Within an ML model of a dielectric-dependent hybrid + SOC, K0.5Na0.5TaO3/KTa0.25Nb0.75O3 on K0.5Ag0.5NbO3(001) (remark: this method failed a lab check) is found to have a valence band step from the second layer to the first layer of -0.1 eV.